Estimated by a model fitted to DFT

1. monoclinic HfO2, Nb at a site normally held by Hf and one Cu atom in place of a host Hf atom on neighbouring sites: ML-HSE06 binding energy (positive if they attract) (between neutral defects) 3.3 eV
2. wurtzite GaN, substitutional Y on the Ga site directly beside the Be interstitial: surrogate HSE06 complex binding energy, Y_Ga(0) + Be_i(+2) → Y_Ga–Be_i(+2) 0.37 eV
3. 3C-SiC, 1NN complex of Sc occupying one C site with B occupying one Si site: ML-estimated HSE06 E_B (neutral) 3.15 eV